Machine-learning estimates for known or invented materials:

We ran ML-r2SCAN on Ti2Mn3Si5NiGe [P4/nmm] and found that its B0 is 156 GPa.

When a Ga interstitial in Ga2Y4O9 [P21/c] (Δμ at the growth limit of lowest defect ΔHf) is calculated with ML-r²SCAN with HSE06 band edges (remark: further charges may be stable), the E_form (EF at midgap) is 0.85 eV.